formula, theory, remark, reversible work per unit area to separate the interface into two free surfaces [J/m²]
film of Pd(001) on Re-terminated rhenium diboride-structured ReB2(0001), ML-r²SCAN+rVV10, this method failed a lab check, 5.02
film of Sb(0001) on rutile-structured SnO2(110), ML-r²SCAN+rVV10, this method failed a lab check, 0.68
film of CuAu(101) on B-terminated CuAl2-structured W2B(001), ML-r²SCAN+rVV10, this method failed a lab check, 2.93
film of Bi(0001) on ζ-Fe2N-structured Mo2C(101), ML-r²SCAN+rVV10, this method failed a lab check, 1.73
film of Ir(001) on CuAl2-structured Ta2Si(101), ML-r²SCAN+rVV10, this method failed a lab check, 5.85
film of Pb(001) on orthorhombic perovskite-structured SrSnO3(001), ML-r²SCAN+rVV10, this method failed a lab check, 0.73
CoAl(110) on WC-ended W2C(110) (ζ-Fe2N structure), ML-r²SCAN+rVV10, this method failed a lab check, 3.96
Tl(0001) on Y2SiO5(−111) (X2 oxyorthosilicate structure), ML-r²SCAN+rVV10, this method failed a lab check, 0.58
film of Ag(111) on monazite-structured LaPO4(010), ML-r²SCAN+rVV10, this method failed a lab check, 0.49
film of Zn(0001) on matlockite-structured LaOCl(001), ML-r²SCAN+rVV10, this method failed a lab check, 0.31
W(110) on Pd2Si(11−21) (Fe2P structure), ML-r²SCAN+rVV10, this method failed a lab check, 4.14
Al3Sc(111) on Nb2C(01−12) (anti-CdI2 structure), ML-r²SCAN+rVV10, this method failed a lab check, 3.12
film of Sr(111) on VSi-terminated A15-structured V3Si(001), ML-r²SCAN+rVV10, this method failed a lab check, 1.93
film of CuPd(110) on wurtzite-structured AlN(11−20), ML-r²SCAN+rVV10, this method failed a lab check, 2.12
film of Pd(001) on X2 oxyorthosilicate-structured Y2SiO5(001), ML-r²SCAN+rVV10, this method failed a lab check, 1.18
film of TiN(001) on Co2Si-structured Ni2Si(210), ML-r²SCAN+rVV10, this method failed a lab check, 2.03